Machine-learning estimates, not calculations

Q: What does ML-estimated hybrid DFT (HSE06) give for Sc on Zr's site next to Si on O's site in monoclinic ZrO2 (P21/c) (remark: shallow levels aren't counted)?
A: The transition level ε(2-/3-) measured from the VBM is 3.64 eV.

Q: What does ML-predicted hybrid DFT (HSE06) give for a substitutional germanium impurity at the indium site neighboring nitrogen in an interstitial position (Ge_In–N_i) in bixbyite In2O3?
A: The complex binding energy for neutral defects (energy released on pairing) is 1.25 eV.